ML estimates for real and hypothetical materials (not first-principles results):

## VCu₃Se₂S₂ [No. 35]
ML-DFT-r2SCAN results
⟨ħω_LO⟩: 34.6 meV

## CoPd₃Ir₂Ca₂ [No. 8]
ML-DFT-r2SCAN results
ε2^inter(3 eV): 12.2

## trigonal CaCd₂Sb₂(0001)/hexagonal ruthenium(0001)
ML-r²SCAN+rVV10 results
shortest interatomic distance across the interface: 2.65 Å

## Sn₂GaBS₆ [No. 166]
ML-r²SCAN shifted to the HSE06 gap results
ordinary refractive index at 589 nm: 3.27

## Sn₃CoIr₁₂ [No. 47]
ML-DFT-r2SCAN results
electronic DOS g(EF): 0.68 per eV per atom

## Br2PS5 [P-1]
ML-r²SCAN + SOC results
SOC-corrected r2SCAN band gap: 2.05 eV

## nickel(001) in contact with calcium titanate (100) (orthorhombic perovskite structure)
ML-r²SCAN+rVV10 results
remark: this method failed a lab check
Wad (capped at 2γ_metal): 1.59 J/m^2

## tungsten telluride (WTe₂) [No. 194], fluorine substituting for tellurium (F(Te))
ML-r²SCAN+rVV10 with HSE06 band edges results
remark: further charges may be stable
transition level ε(+/0) measured down from the CBM: 0.57 eV

## Os₂Ni₄CrLa₅ [No. 174]
ML-DFT-r2SCAN results
633 nm reflectance: 57.9 %

## Sc₃Zn₂SrAs₂Sb₃ [No. 198]
ML-DFT-r2SCAN results
density ρ: 5.49 g/cm3

## Cu2GeTeSe2 [Imm2]
ML-DFT-r2SCAN results
ε2^inter(1.5 eV): 7.3

## Y3Ir3Zn2Ni [P-62m]
ML-DFT-r2SCAN results
cohesive energy (E_coh): 5.27 eV/atom